# Learned estimates of DFT results for known or invented materials (not first-principles results)

The (11-20) surface of Zn2TiO4 (R-3) (from the bulk band edges) was studied in ML-DFT-r2SCAN, where its ionisation energy equals 7.73 eV. Rb2LiCeI6 (Fm-3m, No. 225) was studied in ML-DFT-HSE06, where its estimated band gap equals 3.98 eV. ZnSe/GaAs0.625P0.375 on GaAs(001) was studied in ML-HSE06 + SOC (remark: this method failed a lab check), where its band offset CBM(GaAs0.625P0.375) − CBM(ZnSe) equals 0.10 eV. Within ML-r2SCAN+rVV10, amorphous Te0.79Zr0.1Nb0.11O2.06 (remark: a learned potential made the glass) is found to have a density (d) of 5.39 g cm⁻³. a (110)-oriented CoNiGa2 surface (Fm-3m, No. 225) was studied in ML-RPBE, where its RPBE E_ad(CH3) equals 1.16 eV. Within ML-DFT-r2SCAN, the Yb/AlP(110) metal-semiconductor junction is found to have an interfacial energy of -1.32 J/m^2. Within ML-r2SCAN with HSE06 band edges, an oxygen-on-phosphorus substitution in ordered Ga0.25Al0.75P (P-43m, No. 215) (remark: further charges may be stable) is found to have a (1+/0) donor level above the valence band of 1.64 eV. TlNaYF5 (P21/c, No. 14) was studied in ML-DFT-r2SCAN, where its static dielectric constant κ equals 10.7.